At the ML-r2SCAN+rVV10 level, amorphous Hf38Al31Y20N11 oxynitride with 7% N (remark: a learned potential made the glass) shows a mass density (ρ) of 6.52 g cm⁻³.
According to ML-r2SCAN+rVV10, bilayer PdCl3 (remark: this method failed a lab check) has a work of separation W_sep of 0.255 J/m^2.
At the ML-r2SCAN+rVV10 level, non-crystalline (SiO2)0.773(K2O)0.147(P2O5)0.08 (remark: a learned potential made the glass) shows a mass density (ρ) of 2.26 g cm⁻³.
According to ML-r²SCAN, the TiAl/Si(111) contact, with interfacial P has an interfacial energy of 0.17 J/m^2.
At the ML-r²SCAN level, Sn2SbInS6 [R3] shows a static dielectric constant κ of 33.8.
According to ML-r2SCANh, Sr6Ca2MgTe9 [P-3m1] (remark: without LO-TO splitting) has a highest phonon wavenumber at q = 0 (without LO–TO splitting) of 214 cm⁻¹.
At the ML-r2SCAN+rVV10 level, the (100) surface of CoSnSe [P213] shows a work function φ of 4.62 eV.
At the ML-r²SCAN level, Pb4GeS5 [I4] shows an electronic contribution to the dielectric constant from r2SCAN of 15.9.
At the ML-r2SCAN+rVV10 level, Th3RuTe2 (131) [C2/m] shows a surface formation energy of 0.94 J/m^2.
At the ML-r2SCAN with HSE06 band edges level, the Yb3Si5/3C-SiC(100) contact (remark: this method failed a lab check) shows a barrier height Φ_Bn of 0.23 eV.
According to ML-r2SCAN+U, GaFeCo11BiO25 [Pbca] has an elastic shear modulus of 104 GPa.
According to ML-PBEsol, Ta2Mn7CuC2 [Immm] has a formation enthalpy of -0.13 eV per atom.
According to ML-r2SCAN+D3, amorphous Ge32Sb25As14S29 (remark: a learned potential made the glass) has an energy of formation per atom of -0.04 eV per atom.
At the ML-r2SCAN+rVV10 with HSE06 band edges level, the TaSe2–SnS2 monolayer interface (remark: this method failed a lab check) shows a barrier height Φ_Bn of 0.65 eV.
At the ML-r²SCAN level, HfZn6Ag3Au3 [P63/mmc] shows an intraband plasma frequency of 4.54 eV.
According to ML-r2SCAN+rVV10, amorphous In16S84 (remark: a learned potential made the glass) has a ΔE_form of -0.15 eV per atom.
According to ML-r²SCAN, VMnIr2 [P4/mmm] has an elastic shear modulus of 130 GPa.
According to ML-r2SCAN+U, K2Ni2Si2O7 (10-12) [P6_3/mcm] has a surface formation energy of 0.92 J/m^2.
At the ML-r2SCAN with HSE06 band edges level, a Ga_Zn center in zinc orthosilicate-II (remark: further charges may be stable) shows a (0/1+) level relative to the valence band maximum of 4.67 eV.
According to ML-PBE0, K2AgCr2O8·2H2O [P-1] has a static dielectric constant κ of 7.0.
At the ML-r2SCAN with HSE06 band edges level, VAu2 on β-Ga2O3(100) (remark: this method failed a lab check) shows a barrier height Φ_Bn of 0.56 eV.
At the ML-r2SCAN+U level, BaZn2O4 [I4_1/a] shows an α_V/3 at 300 K of 8.9 ppm/°C.
At the ML-DD-r2SCANH with spin-orbit coupling level, Ag2InGaO4 [P-3m1] shows a predicted energy gap of 2.17 eV.
According to ML-r2SCAN+rVV10 with HSE06 band edges, tetragonal TaO2(100)/monoclinic Ta2O5(100) (remark: this method failed a lab check) has a barrier height Φ_Bn of 0.55 eV.